Machine-learning estimates, not calculations

monoclinic HfO2 (space group P21/c), As_Hf-N_O complex | surrogate HSE06 (remark: shallow levels aren't counted) | 0/-2 transition level relative to the CBM (downward) 1.86 eV
BeO, Ta_Be with a neighbouring V_Be, q = -1, wurtzite | ML-estimated HSE06 | migration barrier 2.55 eV
w-AlN, vacancy on the Al sublattice directly beside the Mo_Al substitutional defect | estimated HSE06 | binding energy (positive if they attract) (Mo_Al(0) + v_Al(-3) → Mo_Al–v_Al(-3)) 0.62 eV
Hf0.5Zr0.5O2 in hafnia's polar orthorhombic form, with Hf and Zr in alternate (001) planes, Zn occupying one Hf site directly beside the Li_i defect | ML-predicted HSE06 | reaction energy gain for Zn_Hf(-1) + Li_i(+1) → Zn_Hf–Li_i(0) 0.85 eV